Machine-learning estimates for materials that may not exist (not calculations):

formula; symmetry; case; theory; remark; result
Mg2Cd3Te5; I-4m2; Te vacancy, in the growth that favours it most; ML-r2SCAN+rVV10 with HSE06 band edges; further charges may be stable; formation energy with Fermi level in mid gap 1.85 eV
LiFeO2; #122; (102) surface plane; ML-r2SCAN; -; surface energy 1.26 J/m²
Li4Ag5Ru3F21; #2; -; ML-r2SCAN; -; mean electron effective mass 31 electron masses
RhSi(110) (P213)/PbTiO3(100) (P4mm) interface; -; -; ML-r2SCAN+rVV10; this method failed a lab check; work of separation 1.28 J/m²
amorphous Ti62Si38 oxynitride with 40% N; -; -; ML-r2SCAN; a learned potential made the glass; predicted gap with tail states 1.91 eV
CrMn5Fe2; I4/mmm; -; ML-r2SCAN; -; plasma frequency 3.19 eV
BaTi0.5Ge0.5O3/NaNbO3 interface, coherently strained to (001)-oriented NaSbO3; -; -; an ML model of a dielectric-dependent hybrid with spin–orbit coupling; this method failed a lab check; hole barrier from the first layer into the second 0.31 eV
Na3Ca2SbS6; #12; -; ML-r2SCAN; -; bulk modulus 42.4 GPa
double-layer Sc2Se3; -; -; ML-r2SCAN+rVV10; this method failed a lab check; work of separation 0.291 J/m²
Ti3Si; #86; (101) surface plane; ML-r2SCAN+rVV10; -; work function 3.87 eV
Dy4CS3; #139; -; ML-r2SCAN; -; resistivity at 300 K 22.3 μΩ cm
Bi24O37; P1; O migration by the vacancy mechanism, charge: -2, path: the easiest; ML-r2SCAN on a learned potential's paths; -; migration barrier 0.81 eV
ScRu on Si(001), with segregated C; -; -; ML-r2SCAN; -; interface energy -0.48 J/m²
Ag3TiF7; #8; -; ML-r2SCAN; -; mean electron effective mass 0.97 electron masses
glassy Al–Si–Sc–Y–O (16.2 at.% Al, 11.3 at.% Si, 8.3 at.% Sc, 1.9 at.% Y and 62.3 at.% O); -; -; ML-r2SCAN; a learned potential made the glass; predicted gap with tail states 4.32 eV
Rh; #194; dilute limit of B doping; ML-r2SCAN; -; heat of solution from its element -0.21 eV